Neural-network predictions for materials that may not exist (not calculations)

## La6SbP2Te3 in C2/m
ML-r²SCAN+rVV10 results
root-mean-square Fermi velocity: 4.51 ×10⁵ m/s

## MoCo₂GaTa₂ in P2, no. 3, neutral missing tantalum atom, Ta-rich
ML-r²SCAN results
formation energy before relaxation: 3.84 eV

## H₁₄C₁₉ in P1, no. 1
ML-r²SCAN shifted to the HSE06 gap results
refractive index at 589 nm: 1.99

## SnTl₂S₃ in Cc, no. 9, at 300 K
ML-r²SCAN results
cutoff frequency for 90% of the phonon heat transport: 98 cm-1

## V₂Cd₄O₉ in P-3c1, no. 165
ML-r²SCAN results
reflectance in the transparent region below the gap: 0.173

## Ti₆Rb₂O₁₃ in C2/m, no. 12, at 300 K
ML-r²SCAN results
cutoff frequency for 90% of the phonon heat transport: 270 cm-1

## ZrNNi₄ in F-43m, no. 216
ML-r²SCAN results
cohesion energy: 5.33 eV/atom

## In₂MnLa in P4/nmm, no. 129
ML-r²SCAN results
largest atom-resolved magnetic moment: 4.2 Bohr magnetons